Machine-learning estimates for materials that may not exist (not calculations):

C10H6Ag6HgTe2 (C2/m) by ML-r2SCAN+rVV10 -> effective mass of electrons 0.47 m_0